compound, theory, remark, result
β-Ga2O3/β-Ga0.5Al1.5O3 heterojunction (substrate: β-Al1.5Ga0.5O3(−201)), an ML model of a dielectric-dependent hybrid + spin-orbit coupling, this method failed a lab check, VBM of β-Ga2O3 relative to β-Al1.5Ga0.5O3 0.4 eV
BaZrO3/Pb0.5Sr0.5HfO3 heterojunction (substrate: BaZrO3(001)), an ML model of a dielectric-dependent hybrid + spin-orbit coupling, this method failed a lab check, VBM of BaZrO3 relative to Sr0.5Pb0.5HfO3 -0.9 eV